La2YInRu (#123) by ML-DFT (r2SCAN) -> width of hyperbolic range 0.000 eV
Si3VN4 (R-3m) by ML-DFT (r2SCAN) -> width of hyperbolic range 0.091 eV
PtCu2Zn (P4/mmm) by ML-DFT (r2SCAN) -> width of hyperbolic range 0.000 eV
Zr9Ti4V2Ge9 (#12) by ML-r²SCAN+rVV10 -> width of hyperbolic range 0.000 eV
La3SnSb6Ge4 (#44) by ML-DFT (r2SCAN) -> width of hyperbolic range 0.008 eV
Y2NiSi (P4/mmm) by ML-DFT (r2SCAN) -> width of hyperbolic range 0.000 eV
Pt3Ir3Ga2 (#71) by ML-DFT (r2SCAN) -> width of hyperbolic range 0.000 eV
La2Ag4Al3In (#115) by ML-DFT (r2SCAN) -> width of hyperbolic range 0.000 eV
Sc3In3Pd2O2 (#115) by ML-DFT (r2SCAN) -> width of hyperbolic range 0.282 eV
Ni5IrGa6 (C2/m) by ML-DFT (r2SCAN) -> width of hyperbolic range 0.000 eV
BaAu6In4 (#174) by ML-DFT (r2SCAN) -> width of hyperbolic range 0.000 eV
ScVB4 (P6/mmm) by ML-DFT (r2SCAN) -> width of hyperbolic range 0.000 eV
HfW7 (P4/mmm) by ML-DFT (r2SCAN) -> width of hyperbolic range 0.000 eV
Zn5Ga2Al (Pbam) by ML-DFT (r2SCAN) -> width of hyperbolic range 0.000 eV
Sr16Zn8Si4Ni21Ge28Mo3 (#107) by ML-DFT (r2SCAN) -> width of hyperbolic range 0.000 eV
SrPt2Rh2 (P4/nmm) by ML-DFT (r2SCAN) -> width of hyperbolic range 0.000 eV
Ca9Zn2Ga2Au4 (#5) by ML-DFT (r2SCAN) -> width of hyperbolic range 0.000 eV
Hf4C2Se (#166) by ML-DFT (r2SCAN) -> width of hyperbolic range 0.000 eV
Pt2CrSi (#47) by ML-DFT (r2SCAN) -> width of hyperbolic range 0.000 eV
Ni5Sn15Sb4As12O4 (P4mm) by ML-DFT (r2SCAN) -> width of hyperbolic range 0.043 eV
Ca2Ag3Si (Fmmm) by ML-DFT (r2SCAN) -> width of hyperbolic range 0.000 eV
Ca3Zn5Pt7W2 (#194) by ML-DFT (r2SCAN) -> width of hyperbolic range 0.000 eV
ErAl3 (R-3m) by ML-DFT (r2SCAN) -> width of hyperbolic range 0.000 eV
Y2HfMn3 (#65) by ML-DFT (r2SCAN) -> width of hyperbolic range 0.000 eV